{"compound": "crystalline Hf3AlC4 on an a-HfO2 substrate, with 4.5 interfacial O atoms per nm²", "method": "ML-r²SCAN", "remark": "a learned potential made the glass", "unrelaxed work of separation [J/m²]": 3.66}
{"compound": "crystalline CrMo on an a-Al2O3 substrate, with 7 interfacial O atoms per nm²", "method": "ML-r²SCAN", "remark": "a learned potential made the glass", "unrelaxed work of separation [J/m²]": 1.45}